Values estimated by a neural network (not calculations).

| Formula | Space group | Case | Functional | Remark | Result |
|---|---|---|---|---|---|
| LiCoTe2O6 | P2/c | - | ML-HSE06, on the structure from r2SCAN+U | - | electronic part of the relative permittivity (ε_el) 4.23 |
| Ti8CuPd3 | P4/mmm | - | ML-r2SCAN meta-GGA | - | Drude plasma energy ħΩ_p 3.67 eV |
| amorphous Ga0.14Ge0.23As0.3Se0.33 | - | - | ML-HSE06 hybrid DFT | a learned potential made the glass | predicted E_gap (excl. tail states) 1.83 eV |
| Co3Al3CN | R-3c | - | ML-r2SCAN meta-GGA | - | resistivity ρ at 300 K 40.0 μΩ cm |
| AlNiNb | I4mm | niobium–nickel anti-site defect pair, charge: 0 | ML-r2SCAN meta-GGA | - | close anti-site pair energy 1.67 eV |
| amorphous Si0.67Ge0.29La0.04O1.98 | - | - | ML-r2SCAN with HSE06's shift | a learned potential made the glass; this method failed a lab check | predicted Tauc-plot optical bandgap 5.94 eV |
| amorphous Zn92Cr8 oxide | - | - | ML-r2SCAN with HSE06's shift | a learned potential made the glass; this method failed a lab check | predicted Tauc-plot optical bandgap 2.53 eV |
| (010) Ga5As3S3 surface | Cm | - | ML-r2SCAN meta-GGA | - | VBM depth below vacuum 5.84 eV |
| Mg4Pd5Pt4Au15 | P2/m | (11-1) surface | ML-RPBE | - | OOH adsorption energy using the revised PBE functional of Hammer, Hansen and Nørskov 3.48 eV |
| S-terminated Ti2SC(0001)–gold(111) interface | - | - | ML-r2SCAN+rVV10 | this method failed a lab check | work of separation (WoS) 1.26 J/m² |
| amorphous SiO2/HfO2 with an oxide layer of 75% Li and 25% V | - | - | ML-r2SCAN meta-GGA | a learned potential made the glass; this method failed a lab check; the HfO2 is largely crystalline | threshold-voltage change (ΔV_TH) -0.825 V |
| amorphous As23In22Se55 | - | - | ML-r2SCAN+rVV10 | a learned potential made the glass | mass density 5.08 g/cm^3 |
| VTiSr2O6 | C2/m | - | ML-r2SCAN+U | without LO-TO splitting | highest Γ-point phonon frequency 829 1/cm |
| (001) VNi4Sr2As2 surface | I-4m2 | - | ML-RPBE | - | H adsorption energy (RPBE) -0.28 eV |
| (110) GaMo3 surface | Pm-3n | - | ML-r2SCAN meta-GGA | - | DFT-r2SCAN adsorption energy of atomic sulfur -2.98 eV |
| amorphous silica with an AuMn metal gate | - | - | ML-r2SCAN meta-GGA | a learned potential made the glass | work of separation with slabs frozen at the interface geometry 0.12 J/m² |
| Np2UCs2S6 | C2/m | - | ML-r2SCAN+rVV10 | - | predicted E_gap 0.40 eV |
| lithium metasilicate (100)–indium(101) interface | - | - | ML-r2SCAN+rVV10 with HSE06 band edges | - | electron injection barrier 3.10 eV |
| tetragonal tantalum tetratelluride (110)/cubic lithium chloride (100) | - | - | ML-r2SCAN+rVV10 | this method failed a lab check | work of interfacial separation 0.22 J/m² |
| amorphous Al0.54Ge0.11As0.35 | - | - | ML-r2SCAN with HSE06's shift | a learned potential made the glass; this method failed a lab check | predicted Tauc-plot optical bandgap 1.80 eV |
| NbSn2 on Si(110), with segregated Be | - | - | ML-r2SCAN meta-GGA | - | interfacial energy 0.96 J/m² |
| (110) CaLiP surface | F-43m | - | ML-r2SCAN meta-GGA | - | surface energy 0.74 J/m² |
| AuAgCu2MgF12 | C2/c | at 300 K | ML-r2SCAN meta-GGA | - | isotopically pure lattice thermal conductivity 1.73 W/mK |
| Hf-terminated strontium hafnate (010)–barium(110) interface | - | - | ML-r2SCAN+rVV10 with HSE06 band edges | - | electron injection barrier 0.69 eV |